Estimated by a model fitted to DFT

{"compound": "cubic LiZn (110)/tetragonal CdGeAs2 (101) interface", "method": "ML-r2SCAN+rVV10", "remark": "this method failed a lab check: work of separation", "separation work [J/m2]": 1.29}
{"compound": "trigonal MgCl2 (0001)/cubic CsBr (110) interface", "method": "ML-r2SCAN+rVV10", "separation work [J/m2]": 0.18}
{"compound": "L12 ThRh3 (110)/orthorhombic Sb2Se3 (101) interface", "method": "ML-r2SCAN+rVV10", "remark": "this method failed a lab check: work of separation", "separation work [J/m2]": 2.77}
{"compound": "I4/mmm Pa(110) on P63/mmc V2AlC(10-10)", "method": "ML-r2SCAN+rVV10", "separation work [J/m2]": 3.24}
{"compound": "fluorite-type HgF2 (110)/cubic NaCl (110) interface", "method": "ML-r2SCAN+rVV10", "separation work [J/m2]": 0.92}
{"compound": "orthorhombic TlF3 (101)/tetragonal CuAlSe2 (101) interface", "method": "ML-r2SCAN+rVV10", "separation work [J/m2]": 1.37}
{"compound": "cubic SrHg (110)/L12 VIr3 (110) interface", "method": "ML-r2SCAN+rVV10", "separation work [J/m2]": 3.26}
{"compound": "tetragonal Nb21S8 (100)/tetragonal WSi2 (101) interface", "method": "ML-r2SCAN+rVV10", "separation work [J/m2]": 3.46}
{"compound": "hexagonal Ti (10-11)/trigonal Ta2C (0001) interface", "method": "ML-r2SCAN+rVV10", "separation work [J/m2]": 5.13}
{"compound": "cubic NbO (100)/face-centered cubic Ag (100) interface", "method": "ML-r2SCAN+rVV10", "separation work [J/m2]": 2.53}
{"compound": "tetragonal Ta4N5 (100)/tetragonal CoGa3 (001) interface", "method": "ML-r2SCAN+rVV10", "separation work [J/m2]": 2.48}
{"compound": "hexagonal Pd2Si (11-21)/tetragonal ZnF2 (101) interface", "method": "ML-r2SCAN+rVV10", "remark": "this method failed a lab check: work of separation", "separation work [J/m2]": 0.92}
{"compound": "pyrite-type PdAs2 (100)/bcc Na (110) interface", "method": "ML-r2SCAN+rVV10", "separation work [J/m2]": 1.45}
{"compound": "α-Pt2Si (100)/orthorhombic LaScO3 (001) interface", "method": "ML-r2SCAN+rVV10", "remark": "this method failed a lab check: work of separation", "separation work [J/m2]": 1.71}
{"compound": "P63/m Ti3Se4(10-10) on Pm-3m SmRh(110)", "method": "ML-r2SCAN+rVV10", "separation work [J/m2]": 2.01}
{"compound": "fcc Pb (111)/tetragonal Hf2Ge (112) interface", "method": "ML-r2SCAN+rVV10", "separation work [J/m2]": 2.1}
{"compound": "W5Si3 (101) (W5Si3 structure)/Ir (111) interface", "method": "ML-r2SCAN+rVV10", "remark": "this method has passed no lab check, and failed one on pairs that react", "ideal work of separation (W_sep) [J/m2]": 5.19}
{"compound": "Sr-terminated SrSnO3 (010) (orthorhombic perovskite structure)/Rh (001) interface", "method": "ML-r2SCAN+rVV10", "remark": "this method failed a lab check: a work of adhesion's change between two substrates", "ideal work of separation (W_sep) [J/m2]": 1.23}
{"compound": "P6/mmm BaAg5(11-21) on Fd-3m YPt2(110)", "method": "ML-r2SCAN+rVV10", "separation work [J/m2]": 2.26}
{"compound": "α-Pt2Si (100)/orthorhombic SiSe2 (100) interface", "method": "ML-r2SCAN+rVV10", "remark": "this method failed a lab check: work of separation", "separation work [J/m2]": 0.42}
{"compound": "cubic NaCl (100)/trigonal Pr2O2Se (01-11) interface", "method": "ML-r2SCAN+rVV10", "separation work [J/m2]": 0.52}
{"compound": "hexagonal NbN (10-11)/cubic LiBr (100) interface", "method": "ML-r2SCAN+rVV10", "remark": "this method failed a lab check: work of separation", "separation work [J/m2]": 1.15}
{"compound": "Ca-terminated CaSnO3 (010) (orthorhombic perovskite structure)/Al (111) interface", "method": "ML-r2SCAN+rVV10", "remark": "this method failed a lab check: a work of adhesion's change between two substrates", "ideal work of separation (W_sep) [J/m2]": 1.3}
{"compound": "tetragonal Nb3B2 (111)/rutile IrO2 (101) interface", "method": "ML-r2SCAN+rVV10", "separation work [J/m2]": 5.03}
{"compound": "α-W (110)/orthorhombic Sr2Si (100) interface", "method": "ML-r2SCAN+rVV10", "remark": "this method failed a lab check: work of separation", "separation work [J/m2]": 1.21}
{"compound": "cubic Ir (111)/β-Mg2Si (111) interface", "method": "ML-r2SCAN+rVV10", "remark": "this method failed a lab check: work of separation", "separation work [J/m2]": 3.12}
{"compound": "Sr-terminated SrHfO3 (010) (orthorhombic perovskite structure)/Cr (110) interface", "method": "ML-r2SCAN+rVV10", "remark": "this method failed a lab check: a work of adhesion's change between two substrates", "ideal work of separation (W_sep) [J/m2]": 1.38}
{"compound": "R-3 CaPdF6(11-20) on R-3m Ba3V2O8(0001)", "method": "ML-r2SCAN+rVV10", "separation work [J/m2]": 0.5}
{"compound": "cubic TbHg (110)/cubic C (110) interface", "method": "ML-r2SCAN+rVV10", "remark": "this method failed a lab check: work of separation", "separation work [J/m2]": 3.61}
{"compound": "Fm-3m Na2S(111) on P63/mmc YSF(0001)", "method": "ML-r2SCAN+rVV10", "separation work [J/m2]": 0.98}
{"compound": "I4/mcm Ta2Ni(110) on Pm-3m LaMg(111)", "method": "ML-r2SCAN+rVV10", "separation work [J/m2]": 3.14}
{"compound": "orthorhombic TiSi (110)/cubic Cs2PtCl6 (100) interface", "method": "ML-r2SCAN+rVV10", "remark": "this method failed a lab check: work of separation", "separation work [J/m2]": 0.47}